Calculated results with some random noise added

compound & symmetry & case & theory & remark & result \\
\hline
HfO2 & P21/c & diffusing He interstitials, q = 0, monoclinic & approximate HSE06 & - & kinetic barrier to long-range diffusion (within the (1 0 0) plane) 2 eV \\
fluorite CaF2 & - & Pt in interstitial configuration carrying total charge 0 & approximate HSE06 & - & diffusion barrier (in all three dimensions) 0.44 eV \\
AlAs & F-43m & F interstitial in charge state -1, zinc-blende & approximate r2SCAN & - & migration barrier (in all three dimensions) 1.22 eV \\
WSe2 & P63/mmc & diffusing F interstitials in charge state -1, bulk 2H & approximate HSE06 & r2SCAN's barrier changed by -0.10 eV from the smaller supercell to the larger, so it may not be converged in the cell's size & rate-limiting migration barrier (within the (0 0 1) plane) 0.98 eV \\
TiO2 & P42/mnm & interstitial tantalum diffusion, rutile, charge +5 & approximate r2SCAN & r2SCAN's barrier changed by -0.34 eV from the smaller supercell to the larger, so it may not be converged in the cell's size; In r2SCAN another form that isn't compact lies up to 0.2 eV below the one that the barrier counts from & migration barrier (within the (0 0 1) plane) 1.23 eV \\
ZnO & P63mc & interstitial Br diffusion, wurtzite, charge +1 & approximate r2SCAN & In r2SCAN a form with the displaced host atom further from the guest, or the host further rearranged, lies up to 0.2 eV below the lowest compact form & hopping barrier for long-range diffusion (within the (0 0 1) plane) 0.93 eV \\
GaN & P63mc & Ta migration by the interstitial mechanism, wurtzite, charge +3 & approximate HSE06 & In r2SCAN a form with the displaced host atom further from the guest, or the host further rearranged, lies up to 0.2 eV below the lowest compact form & diffusion barrier (within the (0 0 1) plane) 1.34 eV \\
Si2N2O & Cmc21 & Mg interstitial in charge state +2, orthorhombic & approximate r2SCAN & - & migration barrier (along [0 0 1]) 0.26 eV \\
AlN & P63mc & Mn_int [+1], wurtzite & approximate r2SCAN & The lowest form's or the saddle's largest moves, in the smaller cell and then in HSE06, add up to over 0.8 Å, so HSE06's value is less sure; At the highest saddle the closed shell isn't the lowest electronic state; If the spin changes on the way, to 4 unpaired electrons, the barrier in r2SCAN could be as low as 0.92 eV; If the spin changes on the way, to 4 unpaired electrons, the barrier in HSE06 could be as low as 0.72 eV; If the spin changes on the way, to 2 unpaired electrons, the barrier in r2SCAN in the smaller cell could be as low as 1.69 eV & migration barrier (within the (0 0 1) plane) 3.19 eV \\
InGaZnO4 & - & diffusing N interstitials [-1], ordered crystalline & approximate r2SCAN & - & migration energy (along [0 1 0]) 1 eV \\
zircon, ZrSiO4 & - & diffusing Sb interstitials in the +3 charge state & approximate HSE06 & - & rate-limiting migration barrier (along [0 0 1]) 2.06 eV \\
InP & F-43m & Ni migration by the interstitial mechanism, zinc-blende, charge 0 & approximate HSE06 & - & kinetic barrier to long-range diffusion (in all three dimensions) 0.69 eV \\